CoPdGe2 (Pmc21); ML-r²SCAN; plasma energy ħω_p 3.06 eV
Ti5Ta2V (Fmm2); ML-r²SCAN; plasma energy ħω_p 3.13 eV
CuGe3Ru2Pt6Rh4 (Pm); ML-r²SCAN; plasma energy ħω_p 3.18 eV
TiTa4B10 (C2/m); ML-r²SCAN; plasma energy ħω_p 6.92 eV
Y3Zr26Zn6Pt4 (Amm2); ML-r²SCAN; plasma energy ħω_p 1.94 eV
Sc5IrPt4 (P4/mmm); ML-r²SCAN; plasma energy ħω_p 6.23 eV
NiRh2B2 (C2/c); ML-r²SCAN; plasma energy ħω_p 3.64 eV
Hf3MnGe3Si2 (P-62m); ML-r²SCAN; plasma energy ħω_p 2.50 eV
Ni2Zn2Ga (P-3m1); ML-r²SCAN; plasma energy ħω_p 6.41 eV
ThTaN2 (R-3m); ML-r²SCAN; plasma energy ħω_p 5.84 eV
Ti3Co2Ir (P4/mmm); ML-r²SCAN; plasma energy ħω_p 3.69 eV
Pr5Bi3 (P63/mcm); ML-r²SCAN+rVV10; plasma energy ħω_p 2.53 eV